README: all listed values are machine-learned estimates of what the stated method would give and should not be cited as calculations or measurements. Some random noise has been added.

Using surrogate r2SCAN+rVV10, we find that the relaxed separation work for Mg(0001) in contact with FeB-type TiB(210) across an interface containing C at a dose of 1.0e15 cm^-2 (remark: this method has passed no lab check, and failed one on pairs that react) is 2.0 J/m².
The surrogate r2SCAN+rVV10 work of separation (relaxed separated slabs minus the joined interface, per unit area, with the impurity on its preferred side) for the Cr(110)-on-VC(110) (rock salt structure) interface carrying an amount of Ti equivalent to 0.17 ML (remark: this method has passed no lab check, and failed one on pairs that react) is 3.5 J/m2.
Next is the Ag(111)-on-Hf-ended aluminium diboride-type HfB2(0001) interface carrying 13.5 atoms/nm² of C (remark: not checked against measurements), where surrogate r2SCAN puts the impurity-modified work of separation at 1.25 J/m2.
For an interface holding a sheet density of 1.4e15 B atoms per cm² between In(101) and C-ended W2C(110) (ζ-Fe2N structure) (remark: this method has passed no lab check, and failed one on pairs that react), surrogate r2SCAN+rVV10 gives the work of separation after relaxation as 1.4 J/m².
In the case of CuPd(110) on IrO2(100) (rutile structure) with 7.1 Zr atoms per square nanometre trapped beneath the film (remark: this method has passed no lab check, and failed one on pairs that react), the relaxed adhesion energy (work per area to split the interface, minimized over which surface keeps the impurity) from surrogate r2SCAN+rVV10 is about 2.0 J/m2.
Our surrogate r2SCAN estimate of the work of adhesion (energy per area to part the interface into relaxed surfaces, leaving the impurity where the energy is lower) for the Ir(111)/B-ended TiB2(0001) (aluminium diboride structure) interface with B at an areal density of 10.8 nm^-2 (remark: not checked against measurements) is 3.4 J/m2.
We consider the CuPd(110)/rutile-type RuO2(100) boundary decorated with S impurities at 7.2e14 cm⁻² (remark: this method has passed no lab check, and failed one on pairs that react), for which the surrogate r2SCAN+rVV10 work of separation after relaxation is about 0.87 J/m².
According to surrogate r2SCAN, the relaxed work of separation (cost per unit area of detaching the film, with the impurity on the more favourable face) for the Ga(010)/Ta-ended TaN(10-11) (tungsten carbide structure) boundary decorated with S at 0.70 monolayer coverage (remark: not checked against measurements) equals about 1.18 J/m².
For the Pd(001)/rutile-type IrO2(110) boundary decorated with F at an areal density of 4.0 nm^-2 (remark: not checked against measurements), surrogate r2SCAN gives the relaxed work of separation (impurity left on the energetically preferred surface) as 1.54 J/m².
According to surrogate r2SCAN+rVV10, the impurity-modified work of separation for Pd(001)/rutile-type SnO2(101) with B at a dose of 6.8e14 cm^-2 between film and substrate (remark: this method failed a lab check: a work of adhesion's change between two substrates) equals about 2.2 J/m².
For Cu(111)/N-ended TaN(0001) (tungsten carbide structure) with Cl at a coverage of 1/3 ML between film and substrate (remark: this method has passed no lab check, and failed one on pairs that react), the relaxed work of adhesion expected from surrogate r2SCAN+rVV10 is 0.15 J/m2.
Note that the surrogate r2SCAN+rVV10 relaxed adhesion energy (work per area to split the interface, minimized over which surface keeps the impurity) for ZrN(110) (rock salt structure) coated with Ni(111), with H impurities at 1.1e15 cm⁻² at the boundary (remark: this method has passed no lab check, and failed one on pairs that react) is 2.4 J/m2.
For a system consisting of an overlayer of Ag(111) on Ta-ended TaB2(0001) (aluminium diboride structure) with B at an areal density of 10.4 nm^-2 at the buried interface (remark: this method has passed no lab check, and failed one on pairs that react), the surrogate r2SCAN+rVV10 work of separation after relaxation is about 3.3 J/m².
